Machine-learning estimates, not calculations

crystal & theory & interfacial work of separation [J m⁻²] \\
\hline
monoclinic Nb$_{2}$Se(001)/cubic Co$_{2}$MnSi(111) junction & ML-estimated r2SCAN+rVV10 & 2.59 \\
orthorhombic PtO$_{2}$(100)/tetragonal SnO$_{2}$(110) junction & ML-estimated r2SCAN+rVV10 & 1.57 \\